Surrogate-model predictions

1. monoclinic ZrO2, interstitial Si atoms with charge -2: ML-estimated r2SCAN migration energy 1.99 eV
2. SiC (F-43m), S migration by the interstitial mechanism, 3C, charge -2: estimated HSE06 migration energy 1.88 eV